Approximate values from a learned model for possibly hypothetical materials (not calculations):

a-TeSe (atomic ratio Te:Se = 56:44) | ML-r2SCAN+D3 (remark: a learned potential made the glass) | ΔEf 0.09 eV per atom
a-GeSbTeSe (atomic ratio Ge:Sb:Te:Se = 11:8:70:11) | ML-r2SCAN+D3 (remark: a learned potential made the glass) | ΔEf 0.04 eV per atom
amorphous As21Ge16Te23Se40 | ML-r2SCAN+D3 (remark: a learned potential made the glass) | ΔEf -0.03 eV per atom
a-Si24.2Al15.5O38N22.3 | ML-DFT-r2SCAN (remark: a learned potential made the glass) | ΔEf -2.22 eV per atom
a-SiS (atomic ratio Si:S = 22:78) | ML-r2SCAN+D3 (remark: a learned potential made the glass) | ΔEf -0.41 eV per atom
a-Si20Zn15.7Sc7.8O34.4N22 | ML-DFT-r2SCAN (remark: a learned potential made the glass) | ΔEf -2.04 eV per atom
a-Y19.3Ta9.1Si6.7O65 | ML-DFT-r2SCAN (remark: a learned potential made the glass) | ΔEf -3.40 eV per atom
amorphous Al59Y26Si15 oxide | ML-DFT-r2SCAN (remark: a learned potential made the glass) | ΔEf -3.29 eV per atom
a-AsSe (atomic ratio As:Se = 53:47) | ML-r2SCAN+D3 (remark: a learned potential made the glass) | ΔEf 0.02 eV per atom
amorphous Ge15Ga8Sb7Se11Si59 | ML-r2SCAN+D3 (remark: a learned potential made the glass) | ΔEf -0.24 eV per atom
a-GeAsSeS (atomic ratio Ge:As:Se:S = 15:56:10:19) | ML-r2SCAN+D3 (remark: a learned potential made the glass) | ΔEf 0.00 eV per atom
a-Mg23.4Al13.4Si6.5O56.6 | ML-DFT-r2SCAN (remark: a learned potential made the glass) | ΔEf -2.96 eV per atom